The (001) surface of Nd2O3 (P-3m1) (from the bulk band edges) was studied in ML-DFT-HSE06 (remark: 4f levels left out), where its ionisation energy equals 6.9 eV.

Within ML-HSE06 + spin-orbit coupling, In0.1875Al0.8125As/GaAs0.375Sb0.625 on GaAs(001) (remark: this method failed a lab check) is found to have a valence band discontinuity ΔE<sub>v</sub> (positive if higher in the first layer) of -1.2 eV.